Task: estimate the ML-r2SCAN+rVV10 result for Ga(010) deposited on Sn-terminated CaSnO3(010) (remark: this method failed a lab check).
Answer: work of separation 1.56 J/m²

Task: estimate the ML-r2SCAN+rVV10 result for Pt(001) on ZrN(110) (rock salt structure) (remark: this method failed a lab check).
Answer: work of separation 4.33 J/m²

Task: estimate the ML-r2SCAN+rVV10 result for Ba(110) deposited on La2SiO5(−101) (remark: this method failed a lab check).
Answer: work of separation 0.82 J/m²

Q: What does ML-r2SCAN+rVV10 give for Pt(001) deposited on N-terminated Ta2N(0001) (remark: this method failed a lab check)?
A: The work of separation is 2.57 J/m².

Q: What does ML-r2SCAN+rVV10 give for Rh(111) deposited on Nb-terminated Nb2AlC(0001) (remark: this method failed a lab check)?
A: The work of separation is 6.14 J/m².

Task: estimate the ML-r2SCAN+rVV10 result for Sr(001) on N-ended Ta2N(0001) (ε-Fe2N structure) (remark: this method failed a lab check).
Answer: work of separation 1.86 J/m²

Task: estimate the ML-r2SCAN+rVV10 result for Sc(0001) on RuO2(101) (rutile structure) (remark: this method failed a lab check).
Answer: work of separation 5.89 J/m²

Task: estimate the ML-r2SCAN+rVV10 result for In(101) on SrO(001) (rock salt structure) (remark: this method failed a lab check).
Answer: work of separation 0.72 J/m²

Task: estimate the ML-r2SCAN+rVV10 result for Y(0001) deposited on N-terminated Ti3AlN(111) (remark: this method failed a lab check).
Answer: work of separation 3.17 J/m²

Q: What does ML-r2SCAN+rVV10 give for Zn(0001) deposited on brookite-type TiO2(001) (remark: this method failed a lab check)?
A: The work of separation is 0.58 J/m².

Q: What does ML-r2SCAN+rVV10 give for Ru(0001) on MoO2(010) (tugarinovite structure) (remark: this method failed a lab check)?
A: The work of separation is 2.28 J/m².

Task: estimate the ML-r2SCAN+rVV10 result for K(110) deposited on corundum-type Al2O3(0001) (remark: this method failed a lab check).
Answer: work of separation 0.93 J/m²